Estimated by a model fitted to DFT

Task: estimate the estimated r2SCAN+rVV10 result for monoclinic NbTe$_{2}$ (10$\bar{1}$) on cubic ZrB$_{12}$ (100).
Answer: work of separation (WoS) 1.04 J/m^2